Mg3Ba2Se5 [I-4m2] was studied in ML-HSE06 with spin-orbit coupling where it matters, averaged at 300 K, over all directions, where its mean hole mass in HSE06 equals 0.9 mₑ.
Within ML-r²SCAN+rVV10, (C<sub>6</sub>H<sub>8</sub>N<sub>2</sub>)(C<sub>6</sub>Cl<sub>2</sub>F<sub>4</sub>) [P-1, triclinic] is found to have a hole mass of 6 m_e.
Within ML-r²SCAN+rVV10, AgLiGe<sub>2</sub>Cl<sub>6</sub> [Pa-3, cubic] is found to have a hole mass of 6 m_e.
Within ML-r2SCAN, Ti<sub>2</sub>LuNdO<sub>7</sub> [Ima2, orthorhombic] is found to have a hole mass of 2.7 m_e.
NbBi<sub>3</sub>Cd<sub>4</sub>O<sub>12</sub> [P2<sub>1</sub>/c, monoclinic] was studied in ML-r2SCAN, where its hole mass equals 2.7 m_e.
Within ML-r2SCAN, BiAl2InSb2 [Imm2] is found to have a hole mass of 0.30 m_e.
Within ML-r²SCAN+rVV10, PbNaRb<sub>2</sub>Cl<sub>5</sub> [Cmc2<sub>1</sub>, orthorhombic] is found to have a hole mass of 2.2 m_e.
Within ML-r2SCAN, V<sub>4</sub>CrS<sub>8</sub> [P6<sub>3</sub>/mmc, hexagonal] is found to have a hole mass of 2.5 m_e.
Within ML-r2SCAN, Cs4FeH6 [R-3c] is found to have a hole mass of 24 m_e.
AgLaSe<sub>2</sub>O<sub>6</sub> [Pnma, orthorhombic] was studied in ML-r2SCAN, where its hole mass equals 5 m_e.
ScBr<sub>2</sub>F [Immm, orthorhombic] was studied in ML-r2SCAN, where its hole mass equals 1.1 m_e.
Within ML-r²SCAN+U+rVV10, MoTlNaCl<sub>6</sub> [Cm, monoclinic] is found to have a hole mass of 2.3 m_e.
VAg<sub>2</sub>CsO<sub>4</sub> [I-42m, tetragonal] was studied in ML-r²SCAN+rVV10, without spin-orbit coupling, averaged at 300 K, over all directions, where its mean hole mass equals 1.4 mₑ.
Within ML-r²SCAN+rVV10, silver bismuth sulphide [Cm, monoclinic] is found to have a hole mass of 0.5 m_e.
Li2FeSiS4 [Pmn21] was studied in ML-r2SCAN, where its hole mass equals 14 m_e.
Within ML-r²SCAN+U, BaZrAs<sub>2</sub>O<sub>8</sub> [C2/m, monoclinic] is found to have a hole mass of 4 m_e.
NaBaYBr6 [P-31c] was studied in ML-r²SCAN+rVV10, where its hole mass equals 4 m_e.
Within ML-r²SCAN+rVV10, UCuCsS<sub>3</sub> [Cmcm, orthorhombic] is found to have a hole mass of 6 m_e.
Within ML-r²SCAN+rVV10, NaMn(SCCl)3·3H2O [P-3] is found to have a hole mass of 13 m_e.
Within ML-r²SCAN+rVV10, NaK<sub>2</sub>Te<sub>2</sub>I [P6<sub>3</sub>/mmc, hexagonal] is found to have a hole mass of 1.2 m_e.
Ag<sub>2</sub>Lu<sub>3</sub>SrF<sub>17</sub> [P2<sub>1</sub>3, cubic] was studied in ML-r2SCAN, where its hole mass equals 30 m_e.
CaSb10As6RuS18O10 [C2/c] was studied in ML-r2SCAN, where its hole mass equals 5 m_e.
Within ML-r²SCAN+rVV10, LiK<sub>8</sub>H<sub>3</sub>Br<sub>11</sub>Cl [Pc, monoclinic] is found to have a hole mass of 8 m_e.
AlBiBaO<sub>4</sub> [P2<sub>1</sub>/m, monoclinic] was studied in ML-r²SCAN+rVV10, where its hole mass equals 4 m_e.
Within ML-r²SCAN+rVV10, SnTl<sub>2</sub>Cl<sub>4</sub> [Cmmm, orthorhombic] is found to have a hole mass of 0.7 m_e.
Within ML-r2SCAN, TlTc(SeO4)2 [R-3] is found to have a hole mass of 9 m_e.
Within ML-r2SCAN, layered perovskite strontium pyroniobate [Cmc2<sub>1</sub>, orthorhombic] is found to have a hole mass of 4 m_e.
Within ML-r2SCAN, SnIn<sub>2</sub>TeO<sub>8</sub> [Cmmm, orthorhombic] is found to have a hole mass of 1.9 m_e.
Al<sub>3</sub>K<sub>3</sub>Te<sub>6</sub>P<sub>8</sub>Se<sub>12</sub> [Imm2, orthorhombic] was studied in ML-r²SCAN+rVV10, where its hole mass equals 1.4 m_e.
Within ML-r2SCAN, Mo<sub>2</sub>Bi<sub>7</sub>Y<sub>21</sub>O<sub>48</sub> [P1, triclinic] is found to have a hole mass of 4 m_e.
Within ML-r²SCAN+U, Cd<sub>3</sub>Al<sub>3</sub>Th<sub>3</sub>SbO<sub>16</sub> [P2<sub>1</sub>/c, monoclinic] is found to have a hole mass of 5 m_e.
ordered Mg<sub>0.25</sub>Cd<sub>0.75</sub>Te [C2/m, monoclinic] was studied in ML-r²SCAN, averaged at 300 K, over all directions, where its mean hole mass equals 0.7 mₑ.